Predictions of a model fitted to DFT for real and hypothetical materials (not first-principles results):

Cu2AlTeSe2 (Cmc21) | ML-r2SCAN | density ρ: 5.27 g cm⁻³
AuGe2Ti21O48 (#5) | ML-r2SCAN | density ρ: 4.62 g cm⁻³